Learned estimates of DFT results for known or invented materials (not calculations).

- SrIn$_2$AsP (space group P6$_3$mc): ML-HSE06 predicted band gap 0.7 eV
- Pb$_7$PdTi$_{16}$O$_{40}$ (space group Amm2): ML-HSE06 predicted band gap 3.0 eV
- Ru2ZrO6 (space group P42/mnm): ML-HSE06 predicted band gap 1.4 eV
- Zn$_2$As$_2$O$_7$ (space group C2/m): ML-G0W0 with spin-orbit coupling predicted band gap 4.9 eV
- Na$_2$TlScCl$_6$ (space group R-3): ML-HSE06 predicted band gap 4.8 eV
- Cd3O2 (space group Cc): ML-HSE06 predicted band gap 0.3 eV
- Cs$_2$K$_2$Zr$_2$SnGeTe$_8$ (space group P4mm): ML-HSE06 predicted band gap 0.5 eV
- Rb$_2$WO$_4$ (space group C2/m): ML-DD-RSH-CAM with spin-orbit coupling predicted band gap 8.7 eV
- Cu$_8$In$_7$AlSe$_8$S$_8$ (space group C2): ML-HSEsol predicted band gap 1.2 eV
- K$_2$Pb$_2$S$_3$ (space group I2$_1$3): ML-HSE06 predicted band gap 2.0 eV
- KNaIrF$_6$ (space group P-31m): ML-HSE06 predicted band gap 2.1 eV
- Te$_4$S$_2$O$_{13}$ (space group Pm): ML-HSE06 predicted band gap 4.5 eV
- InCoO3 (space group R3c): ML-HSE06 predicted band gap 3.2 eV
- Na2Zn4TeCl8 (space group P-1): ML-HSEsol predicted band gap 3.9 eV
- Li$_2$Sc$_2$PaSnS$_{12}$ (space group C2/m): ML-HSE06 predicted band gap 0.9 eV
- Ta$_5$SeS (space group C2): ML-HSE06 predicted band gap 0.0 eV
- Sn2Mn(AsO4)2 (space group P-1): ML-HSE06 predicted band gap 2.9 eV
- Al$_2$Mo$_3$O$_{12}$ (space group C2/c): ML-HSE06 predicted band gap 4.9 eV
- PbTi2O6 (space group P-31m): ML-HSE06 predicted band gap 2.4 eV
- NaNiVO4 (space group P3m1): ML-HSE06 predicted band gap 4.0 eV
- CoCr$_3$(PS$_4$)$_6$ (space group P1): ML-HSE06 predicted band gap 0.2 eV
- K$_6$VCl$_8$ (space group Fm-3m): ML-HSE06 predicted band gap 4.1 eV
- RbPbI$_3$ (space group R3m): ML-HSE06 predicted band gap 2.3 eV
- Sr2SnSe4 (space group P4/mnc): ML-HSE06 predicted band gap 2.2 eV